Machine-learning estimates, not calculations

4H-SiC, N on C's site next to interstitial Co
functional: ML-predicted HSE06
binding energy (positive if they attract) (Fermi level at the valence band's top): -1.14 eV

zinc-blende AlAs in F-43m, Se_As substitutional defect adjacent to Cd on the Al sublattice
functional: ML-HSE06
binding energy of the pair in charge state 0: 0.65 eV

cubic BN, Si on N's site next to interstitial C
functional: ML-estimated HSE06
binding energy (positive if they attract) (Si_N(-1) + C_i(+1) → Si_N–C_i(0)): 2.89 eV

cubic In2O3, P substituting for O and the Ga-on-In substitution on neighbouring sites
functional: ML-predicted HSE06
binding energy in the neutral charge state: 0.75 eV

zircon-type HfSiO4, complex of Y on the Si sublattice and the Sr-on-Hf substitution at nearest-neighbour separation
functional: ML-estimated HSE06
defect-pair binding energy for Sr_Hf(0) + Y_Si(-1) → Sr_Hf–Y_Si(-1): 0.82 eV

HfZrO4 in Pc, extra O atom between lattice sites and As substituting for O side by side, an ordered alloy
functional: surrogate HSE06
defect-pair binding energy for As_O(+5) + O_i(0) → As_O–O_i(+5): 2.99 eV

Ge-I, nearest-neighbor pair of a Fe atom at an interstitial site and As on the Ge site
functional: ML-estimated HSE06
binding energy (positive if they attract) (between neutral defects): 0.04 eV

alpha-quartz SiO2 in P3221, V_Si-K_i complex
functional: estimated HSE06
defect-pair binding energy for v_Si(-1) + K_i(+1) → v_Si–K_i(0): 3.41 eV

alpha-GaN, substitutional C on the Ga sublattice next to Ca replacing a Ga atom
functional: ML-HSE06
binding energy (positive if they attract) (C_Ga(+1) + Ca_Ga(0) → C_Ga–Ca_Ga(+1)): 1.52 eV

zinc-blende CdTe, O interstitial as a nearest neighbour of a single Cl atom replacing Te
functional: ML-estimated HSE06
pair binding energy (Cl_Te(+1) + O_i(0) → Cl_Te–O_i(+1)): 0.42 eV

orthorhombic Si2N2O, single Mn atom replacing Si and the Ga_Si substitutional defect on neighbouring sites
functional: surrogate HSE06
fixed-charge binding energy for Ga_Si(0) + Mn_Si(+1) → Ga_Si–Mn_Si(+1): 0.37 eV

2H-MoS2, Mg on Mo's site next to O on S's site
functional: ML-HSE06
binding energy (positive if they attract) (between neutral defects): 0.86 eV

bixbyite Y2O3, N_O-Cu_i pair
functional: estimated HSE06
pair binding energy (N_O(-1) + Cu_i(+1) → N_O–Cu_i(0)): 0.94 eV

bixbyite Sc2O3, substitutional Ba on the Sc sublattice next to interstitial K
functional: estimated HSE06
pair binding energy at total charge +1: 0.25 eV

wurtzite AlN, nearest-neighbor pair of an extra, interstitial Al atom and Ge on the Al site
functional: estimated HSE06
binding energy (positive if they attract) (Ge_Al(-1) + Al_i(0) → Ge_Al–Al_i(-1)): 2.3 eV

hexagonal La2O3, Al replacing a La atom paired with Ga on the O site
functional: surrogate HSE06
charge-neutral pair binding energy: 1.43 eV